Surrogate-model predictions

Within ML-predicted HSE06, molybdenum hopping between interstitial positions in β-Ga2O3 in C2/m, #12 (singly positive) is found to have a migration barrier of 0.59 eV.
Cu_i-Ni_i in zinc blende GaAs was studied in estimated HSE06 (remark: shallow levels aren't counted), where its transition level above valence band (+1/-1) equals 1.29 eV.
Within estimated HSE06, diffusion of oxygen-site selenium via oxygen vacancies in anatase TiO2 in I41/amd, #141 (doubly positive) is found to have a migration barrier of 2.19 eV.
Ge_Zr-K_Zr in monoclinic ZrO2 was studied in ML-predicted HSE06 (remark: shallow levels aren't counted), where its transition level above valence band (-3/-5) equals 4.45 eV.
Te_N-Li_i in wurtzite GaN was studied in surrogate HSE06, where its binding energy (positive if they attract) (between neutral defects) equals -0.18 eV.
Within estimated r2SCAN, Mo migration by the interstitial mechanism in CaF2 in Fm-3m (fluorite-type, charge +2) is found to have a migration barrier of 1.81 eV.
Within surrogate HSE06, Hf_B-Lu_B in h-BN is found to have a binding energy (positive if they attract) (between neutral defects) of 0.99 eV.
Ag on Ge's site next to interstitial Mn in zinc-blende SiGe in F-43m (an ordered alloy) was studied in ML-predicted HSE06, where its binding energy (positive if they attract) (between neutral defects) equals 1.82 eV.